# Machine-learning estimates for materials that may not exist (not simulated directly)

1. Co₉Ir₃Rh₄ (C2/m, #12): ML-r2SCAN meta-GGA bulk modulus B_0 232 GPa
2. Cs2TeS3 (P21/c): ML-r2SCAN+rVV10 r2SCAN-BTE orientationally averaged lattice thermal conductivity at 300 K in the isotopically pure limit 0.38 W/mK
3. amorphous arsenic-tellurium-selenium (22 at.% As, 36 at.% Te and 42 at.% Se): ML-r2SCAN+D3 (remark: a learned potential made the glass) energy of formation per atom 0.05 eV/atom
4. CaYNi₂P₂ (P-3m1, #164): ML-r2SCAN meta-GGA formation enthalpy -1.20 eV/atom